ML estimates for possibly hypothetical materials.

With ML-r²SCAN with HSE06 band edges, we obtain for Mg on Al's site in CaAl2Si2O8 (space group P-1) (remark: further charges may be stable) an ε(-1/0) − Ev of 2.07 eV.
Calculations on V_Na in In1 Na3 P2 (space group P2_1/c, #14) with ML-r²SCAN with HSE06 band edges (remark: further charges may be stable) yield an ε(-1/0) − Ev of 0.16 eV.
Calculations on Sn on V's site in LaV3O9 (space group P21/m) with ML-r²SCAN with HSE06 band edges (remark: further charges may be stable) yield an ε(-1/0) − Ev of 1.74 eV.
Calculations on Ag on Mg's site in Mg3TeO6 (space group R-3) with ML-r²SCAN with HSE06 band edges (remark: further charges may be stable) yield an ε(-1/0) − Ev of 2.89 eV.